# Surrogate-model predictions for real and hypothetical materials

We ran ML-r2SCAN+rVV10 on TiN(001) covered by Mg(0001) (remark: this method failed a lab check) and found that its interface separation energy is 1.10 J/m^2.
We ran ML-r2SCAN+rVV10 on C-ended Ti3AlC(111) covered by CoAl(110) (remark: this method failed a lab check) and found that its interface separation energy is 4.35 J/m^2.
We ran ML-r2SCAN+rVV10 on BeAl2O4(100) covered by Ti(0001) (remark: this method failed a lab check) and found that its interface separation energy is 2.51 J/m^2.
When Y2SiO5(001) covered by RuAl(110) is calculated with ML-r2SCAN+rVV10 (remark: this method failed a lab check), the interface separation energy is 1.13 J/m^2.
When Na2O(111) covered by RuAl(110) is calculated with ML-r2SCAN+rVV10 (remark: this method failed a lab check), the interface separation energy is 0.61 J/m^2.
We ran ML-r2SCAN+rVV10 on NbC(110) covered by W(110) (remark: this method failed a lab check) and found that its interface separation energy is 5.23 J/m^2.
We ran ML-r2SCAN+rVV10 on HfN(110) covered by NiAl(110) (remark: this method failed a lab check) and found that its interface separation energy is 3.10 J/m^2.
We ran ML-r2SCAN+rVV10 on Mo2C(101) covered by Pt3Sn(111) (remark: this method failed a lab check) and found that its interface separation energy is 3.57 J/m^2.
We ran ML-r2SCAN+rVV10 on Fe(110) on W2C(111) (ζ-Fe2N structure) (remark: this method failed a lab check) and found that its interface separation energy is 4.03 J/m^2.
We ran ML-r2SCAN+rVV10 on LiYF4(112) covered by Rh(001) (remark: this method failed a lab check) and found that its interface separation energy is 0.63 J/m^2.
When La2SiO5(−101) covered by Pt3Sn(111) is calculated with ML-r2SCAN+rVV10 (remark: this method failed a lab check), the interface separation energy is 1.03 J/m^2.
We ran ML-r2SCAN+rVV10 on Sn-ended Ti2SnC(0001) covered by Sb(0001) (remark: this method failed a lab check) and found that its interface separation energy is 0.64 J/m^2.
We ran ML-r2SCAN+rVV10 on NaF(001) covered by Cu(111) (remark: this method failed a lab check) and found that its interface separation energy is 0.37 J/m^2.
When Ta-ended ε-TaN-structured TaN(0001) covered by Rh(111) is calculated with ML-r2SCAN+rVV10 (remark: this method failed a lab check), the interface separation energy is 6.54 J/m^2.
When Al-ended Ti2AlN(0001) covered by NiAl(110) is calculated with ML-r2SCAN+rVV10 (remark: this method failed a lab check), the interface separation energy is 2.99 J/m^2.
We ran ML-r2SCAN+rVV10 on Ti2N(111) covered by Ni(001) (remark: this method failed a lab check) and found that its interface separation energy is 3.91 J/m^2.
When NbN(110) covered by Pb(001) is calculated with ML-r2SCAN+rVV10 (remark: this method failed a lab check), the interface separation energy is 1.61 J/m^2.
We ran ML-r2SCAN+rVV10 on ZnO(10−10) covered by Pt(111) (remark: this method failed a lab check) and found that its interface separation energy is 1.71 J/m^2.
We ran ML-r2SCAN+rVV10 on Co-ended CoSi(111) covered by Co(0001) (remark: this method failed a lab check) and found that its interface separation energy is 3.78 J/m^2.
We ran ML-r2SCAN+rVV10 on Pd2Si(11−21) covered by Ag(001) (remark: this method failed a lab check) and found that its interface separation energy is 2.30 J/m^2.
We ran ML-r2SCAN+rVV10 on SrO-ended SrTiO3(001) covered by Y(0001) (remark: this method failed a lab check) and found that its interface separation energy is 1.63 J/m^2.
We ran ML-r2SCAN+rVV10 on CuZn(110) on YAlO3(010) (orthorhombic perovskite structure) (remark: this method failed a lab check) and found that its interface separation energy is 1.86 J/m^2.
We ran ML-r2SCAN+rVV10 on In(101) on KMgF3(110) (cubic perovskite structure) (remark: this method failed a lab check) and found that its interface separation energy is 0.35 J/m^2.
We ran ML-r2SCAN+rVV10 on baddeleyite-structured ZrO2(001) covered by Rh(111) (remark: this method failed a lab check) and found that its interface separation energy is 1.62 J/m^2.
We ran ML-r2SCAN+rVV10 on C54-structured TiSi2(010) covered by Au(001) (remark: this method failed a lab check) and found that its interface separation energy is 2.77 J/m^2.
When Au(111) on C-ended Ti3AlC(111) (antiperovskite structure) is calculated with ML-r2SCAN+rVV10 (remark: this method failed a lab check), the interface separation energy is 3.09 J/m^2.
We ran ML-r2SCAN+rVV10 on CuAu(101) on MoB2(10−14) (rhombohedral MoB2 structure) (remark: this method failed a lab check) and found that its interface separation energy is 2.79 J/m^2.
When ZrN(110) covered by Pb(001) is calculated with ML-r2SCAN+rVV10 (remark: this method failed a lab check), the interface separation energy is 1.71 J/m^2.
When LaOBr(001) covered by W(110) is calculated with ML-r2SCAN+rVV10 (remark: this method failed a lab check), the interface separation energy is 0.52 J/m^2.
When Ce(001) on ZrO2(101) (tetragonal zirconia structure) is calculated with ML-r2SCAN+rVV10 (remark: this method failed a lab check), the interface separation energy is 1.80 J/m^2.
We ran ML-r2SCAN+rVV10 on MgCO3(10−14) covered by Ag(111) (remark: this method failed a lab check) and found that its interface separation energy is 0.44 J/m^2.
When CoSi2(110) covered by Cr(110) is calculated with ML-r2SCAN+rVV10 (remark: this method failed a lab check), the interface separation energy is 4.38 J/m^2.